ML estimates.

At the ML-r2SCAN+rVV10 level, In2O3(110) [Ia-3] covered by V3Sb(100) [Pm-3n] (remark: this method failed a lab check) shows a work of separation of 3.40 J/m². According to ML-r2SCAN+rVV10, Pm-3m MgAg(110) on R3m GeTe(11-20) (remark: this method failed a lab check) has a work of separation of 1.07 J/m². According to ML-r2SCAN+rVV10, P-6m2 WC(10-10) on I4/mmm Mn3Ga(100), fit 2 (remark: this method failed a lab check) has a work of separation of 4.63 J/m². According to ML-r2SCAN+rVV10, W(111) [Im-3m] covered by MgS(100) [Fm-3m], lattice match 3 (remark: this method failed a lab check) has a work of separation of 1.72 J/m². At the ML-r2SCAN+rVV10 level, GeO2(100) [P42/mnm] covered by InAs(110) [F-43m] (remark: this method failed a lab check) shows a work of separation of 0.49 J/m². According to ML-r2SCAN+rVV10, SrHg(111) [Pm-3m] covered by SrTiO3(110) [Pm-3m] (remark: this method failed a lab check) has a work of separation of 1.34 J/m². According to ML-r2SCAN+rVV10, HfZrO4(001) [P-1] [baddeleyite (001)] covered by Ca3PN(110) [Pm-3m] (remark: this method failed a lab check) has a work of separation of 1.30 J/m². At the ML-r2SCAN+rVV10 level, CaHBr(001) [P4/nmm] covered by InGaSb2(001) [P-4m2] [zincblende (100)] (remark: this method failed a lab check) shows a work of separation of 0.21 J/m². According to ML-r2SCAN+rVV10, Im-3m Na(110) on Fm-3m MgO(100), fit 2 (remark: this method failed a lab check) has a work of separation of 0.28 J/m². At the ML-r2SCAN+rVV10 level, ZnTe(110) [F-43m] covered by ScAs(100) [Fm-3m] (remark: this method failed a lab check) shows a work of separation of 0.41 J/m². According to ML-r2SCAN+rVV10, InSe(0001) [P63/mmc] covered by PbSe(111) [Fm-3m] (remark: this method failed a lab check) has a work of separation of 0.22 J/m². At the ML-r2SCAN+rVV10 level, Ta(110) [Im-3m] covered by PbSe(100) [Fm-3m] (remark: this method failed a lab check) shows a work of separation of 2.63 J/m². According to ML-r2SCAN+rVV10, CoAl(110) [Pm-3m] covered by W(110) [Im-3m], lattice match 2 (remark: this method failed a lab check) has a work of separation of 5.30 J/m². According to ML-r2SCAN+rVV10, YF3(010) [Pnma] covered by Ba3W2O9(01-12) [R-3c] (remark: this method failed a lab check) has a work of separation of 0.70 J/m². At the ML-r2SCAN+rVV10 level, I41md TaAs(101) on F-43m InSb(110) (remark: this method failed a lab check) shows a work of separation of 1.51 J/m². At the ML-r2SCAN+rVV10 level, Ca3SnO(100) [Pm-3m] covered by BiOF(001) [P4/nmm] (remark: this method failed a lab check) shows a work of separation of 0.94 J/m². At the ML-r2SCAN+rVV10 level, InP(110) [F-43m] covered by Zr9S2(110) [I41/amd] (remark: this method failed a lab check) shows a work of separation of 3.04 J/m². At the ML-r2SCAN+rVV10 level, Cr2AlC(0001) [P63/mmc] covered by Mo3Si(100) [Pm-3n] (remark: this method failed a lab check) shows a work of separation of 4.97 J/m². At the ML-r2SCAN+rVV10 level, P6/mmm BaAg5(10-10) on Pm-3m LaSn3(100) (remark: this method failed a lab check) shows a work of separation of 1.61 J/m². According to ML-r2SCAN+rVV10, BaAgP(11-20) [P63/mmc] covered by Nb3Sn(100) [Pm-3n] (remark: this method failed a lab check) has a work of separation of 2.14 J/m². At the ML-r2SCAN+rVV10 level, P63/mmc Zn(0001) on Fm-3m LaH2(110) (remark: this method failed a lab check) shows a work of separation of 1.43 J/m². According to ML-r2SCAN+rVV10, ScF3(100) [Pm-3m] covered by NaBr(100) [Fm-3m] (remark: this method failed a lab check) has a work of separation of 0.46 J/m². According to ML-r2SCAN+rVV10, MoB(001) [I41/amd] covered by CaMg2Bi2(10-11) [P-3m1] (remark: this method failed a lab check) has a work of separation of 1.41 J/m². At the ML-r2SCAN+rVV10 level, Ta3N5(001) [Cmcm] covered by RuAl(110) [Pm-3m] (remark: this method failed a lab check) shows a work of separation of 2.51 J/m². At the ML-r2SCAN+rVV10 level, Fd-3m Ge(110) on F-43m BAs(110) (remark: this method failed a lab check) shows a work of separation of 1.84 J/m². At the ML-r2SCAN+rVV10 level, MgAl2C2(0001) [P-3m1] covered by NbAs2(20-1) [C2/m] (remark: this method failed a lab check) shows a work of separation of 1.05 J/m². At the ML-r2SCAN+rVV10 level, Hf2N2S(0001) [P-3m1] covered by CuInS2(101) [I-42d] (remark: this method failed a lab check) shows a work of separation of 0.70 J/m². According to ML-r2SCAN+rVV10, CuAl2(101) [I4/mcm] covered by HfGeTe4(010) [Cmc21] (remark: this method failed a lab check) has a work of separation of 0.66 J/m². According to ML-r2SCAN+rVV10, AuSn(0001) [P63/mmc] covered by TiSi2(001) [Fddd] (remark: this method failed a lab check) has a work of separation of 2.28 J/m². At the ML-r2SCAN+rVV10 level, Cu(111) [Fm-3m] covered by YTaO4(010) [P2/c], lattice match 2 (remark: this method failed a lab check) shows a work of separation of 0.96 J/m². According to ML-r2SCAN+rVV10, P-62m Pd2Si(10-10) on P-3m1 BaMg2As2(10-11) (remark: this method failed a lab check) has a work of separation of 1.35 J/m². At the ML-r2SCAN+rVV10 level, BN(0001) [P63/mmc] covered by SrCl2(110) [Fm-3m] (remark: this method failed a lab check) shows a work of separation of 0.25 J/m².